These calculated values have been blurred a little, so none is exact

crystal  space group  system  theory  remark  result
α-Al2O3  R-3c  Zr on the Al sublattice paired with a single N atom replacing O at nearest-neighbour distance  approximate HSE06  N_O–Zr_Al(+4) may not be converged; the host may rearrange around N_O–Zr_Al(+4); N_O(+4) may not be converged  binding energy at E_F = the valence band's top -0.75 eV
beta-Si3N4  -  substitutional Al on the Si site directly beside a single N vacancy  approximate HSE06  -  binding energy, neutral complex from neutral partners 3.75 eV
zinc-blende BAs  -  C in place of one As atom beside a C atom occupying an As site  approximate HSE06  -  stabilization energy of the pair in C_As(-1) + C_As(-1) + 2 h⁺ → C_As–C_As(0) 0.04 eV
monoclinic ZrO2  -  nearest-neighbour pair of one La atom in place of a host Zr atom and Y substituting for Zr  approximate HSE06  -  neutral complex dissociation energy 1.14 eV
zinc-blende GaP  -  nearest-neighbor pair of an O atom occupying a P site and a Mg_Ga substitution  approximate HSE06  -  complex binding energy for total charge 0 1.33 eV
BN  F-43m  one S atom in place of a host N atom next to a single N vacancy  approximate HSE06  S_N–v_N(0) can rearrange into a lower defect; S_N–v_N can rearrange into a lower defect; v_N can rearrange into a lower defect  complex binding energy, S_N(+1) + v_N(-1) → S_N–v_N(0) 2.11 eV
C  Fd-3m  beryllium atom occupying a carbon site next to a vacant carbon site  approximate HSE06  Be_C–v_C(-3) may not be converged  binding energy of the complex formed via Be_C(-2) + v_C(-1) → Be_C–v_C(-3) 0.93 eV
zinc-blende SiGe  F-43m  F_i interstitial beside a vacancy on the Ge site, an ordered alloy  approximate HSE06  v_Ge–F_i can rearrange into a lower defect; v_Ge(-1) can rearrange into a lower defect; F_i can rearrange into a lower defect  energy lowering upon pairing, v_Ge(-1) + F_i(-1) → v_Ge–F_i(-2) 2.12 eV